# Predictions of a model fitted to DFT for materials that may not exist (not calculations)

Calculations on Ag3NbSe3S (P-1) with ML-r2SCAN and r2SCAN+rVV10 yield a static dielectric constant ε0 of 6.5.
With ML-r2SCAN and HSE06, we obtain for TiW2O6 (#12) a static dielectric constant ε0 of 38.
Calculations on AgHgRhF6 (#163) with ML-DFT-r2SCAN yield a static dielectric constant ε0 of 8.
With ML-DFT-r2SCAN, we obtain for Na3Y3HfSe8 (#166) a static dielectric constant ε0 of 15.